Estimated by a model fitted to DFT

formula, theory, remark, work of separation (WoS) [J m⁻²]
HfB2(10-11) on Te2SO7(010), ML-predicted r²SCAN+rVV10, this method failed a lab check: work of separation, 0.8
PrH2(111) on As2Te3(100), ML-predicted r²SCAN+rVV10, this method failed a lab check: work of separation, 1